Estimated by a model fitted to DFT

Within estimated r²SCAN+rVV10, TiAl3 (001) (I4/mmm) on a Rh2O3 (100) (Pbcn) substrate (remark: this method failed a lab check: work of separation) is found to have a work of separation (WoS) of 4.3 J/m2.